Formula	Symmetry	System	Theory	Result
PdTi8Ca4Te8	Pbam	-	ML-r2SCAN	modulus of rigidity 32.9 GPa
AgInTe2	P42nm	(110) surface	ML-r2SCAN	surface energy γ 0.23 J/m^2